A fitted model's guesses for known or invented materials (not calculations)

ML-r2SCAN+rVV10 with HSE06 band edges run on triclinic MgZnSe₂ (P1), Mgᵢ, in the growth that favours it most (remark: further charges may be stable) finished: midgap formation energy = 1.4 eV
an ML model of the study of a defect (r2SCAN, against HSE06's band edges) run on orthorhombic BeGeO₃ (Pnma), N(O) (remark: further charges may be stable) finished: ΔHf of the defect at EF = E_VBM + Eg/2 in its most favorable growth limit = 2.9 eV
ML-r2SCAN with HSE06 band edges run on orthorhombic Ca₃Ni₄O₇ (Immm), V(O), in the growth that favours it most (remark: further charges may be stable) finished: midgap formation energy = 1.7 eV
ML-r2SCAN with HSE06 band edges run on tetragonal LaBiCu₂O₂Se₂ (P4mm), Cr(Bi), in the growth that favours it most (remark: further charges may be stable) finished: midgap formation energy = 1.9 eV
ML-r2SCAN with HSE06 band edges run on monoclinic (H₃O)₂ZrF₆ (C2/c), V(F), in the growth that favours it most (remark: further charges may be stable) finished: midgap formation energy = 0.1 eV
ML-r2SCAN with HSE06 band edges run on monoclinic SiS₂ (P2₁/c), Ag(Si), in the growth that favours it most (remark: further charges may be stable) finished: midgap formation energy = 1.9 eV
ML-r2SCAN with HSE06 band edges run on orthorhombic Pt₂Pd₃Se₈ (Pbam), V(Pd), in the growth that favours it most (remark: further charges may be stable) finished: midgap formation energy = 1.4 eV
ML-r2SCAN with HSE06 band edges run on cubic Mg₆TiO₈ (Fm3̄m), Al(Mg), in the growth that favours it most (remark: further charges may be stable) finished: midgap formation energy = -0.7 eV
an ML model of the study of a defect (r2SCAN, against HSE06's band edges) run on rhombohedral La₃YO₆ (R3̄), Cᵢ (remark: further charges may be stable) finished: ΔHf of the defect at EF = E_VBM + Eg/2 in its most favorable growth limit = 3.8 eV
ML-r2SCAN+rVV10 with HSE06 band edges run on HgCd3Te4 (P-4m2), Rh on Hg's site, in the growth that favours it most (remark: further charges may be stable) finished: midgap formation energy = 1.5 eV
ML-r2SCAN+rVV10 with HSE06 band edges run on monoclinic AgAlTeSe (Cc), F(Te), in the growth that favours it most (remark: further charges may be stable) finished: midgap formation energy = 2.2 eV
ML-r2SCAN with HSE06 band edges run on MgAl3SeF9 (P4mm), La on Mg's site, in the growth that favours it most (remark: further charges may be stable) finished: midgap formation energy = 2.3 eV
ML-r2SCAN with HSE06 band edges run on tetragonal Ga₃InP₄ (I4̄2m), Ga(In), in the growth that favours it most (remark: further charges may be stable) finished: midgap formation energy = 0.0 eV
ML-r2SCAN with HSE06 band edges run on monoclinic SrSiO₃ (C2/c), Al(Si), in the growth that favours it most (remark: further charges may be stable) finished: midgap formation energy = 0.4 eV
ML-r2SCAN with HSE06 band edges run on tetragonal AgMg₂InS₄ (I4̄2m), V(In), in the growth that favours it most (remark: further charges may be stable) finished: midgap formation energy = 3.2 eV
ML-r2SCAN with HSE06 band edges run on AgCuHgSiSe4 (I-4), Se vacancy, in the growth that favours it most (remark: further charges may be stable) finished: midgap formation energy = 1.2 eV
ML-r2SCAN with HSE06 band edges run on triclinic Zr₂SnO₆ (P1̄), Zr(Sn), in the growth that favours it most (remark: further charges may be stable) finished: midgap formation energy = -0.1 eV
ML-r2SCAN with HSE06 band edges run on CoAs3 (Im-3), interstitial H, in the growth that favours it most (remark: further charges may be stable) finished: midgap formation energy = 1.5 eV
ML-r2SCAN with HSE06 band edges run on tetragonal Zn₂NF (I4₁/amd), Al(Zn), in the growth that favours it most (remark: further charges may be stable) finished: midgap formation energy = 0.6 eV
an ML model of the study of a defect (r2SCAN+rVV10, against HSE06's band edges) run on tetragonal AgZn₂AlTe₄ (I4̄2m), Hᵢ (remark: further charges may be stable) finished: ΔHf of the defect at EF = E_VBM + Eg/2 in its most favorable growth limit = 1.8 eV
ML-r2SCAN+rVV10 with HSE06 band edges run on tetragonal KAlSnS₄ (I4̄), vanadium atom occupying a K lattice site, in the growth that favours it most (remark: further charges may be stable) finished: midgap formation energy = 1.8 eV
ML-r2SCAN with HSE06 band edges run on cubic MnIn₂Mo₃O₁₂ (Fd3̄m), V(Mn), in the growth that favours it most (remark: further charges may be stable) finished: midgap formation energy = 0.7 eV
ML-r2SCAN with HSE06 band edges run on rhombohedral CaCN₂ (R3̄m), Hᵢ, in the growth that favours it most (remark: further charges may be stable) finished: midgap formation energy = 2.2 eV
an ML model of the study of a defect (r2SCAN, against HSE06's band edges) run on tetragonal Zn₂SnSiP₄ (I4̄), Ni(Zn) (remark: further charges may be stable) finished: ΔHf of the defect at EF = E_VBM + Eg/2 in its most favorable growth limit = 1.0 eV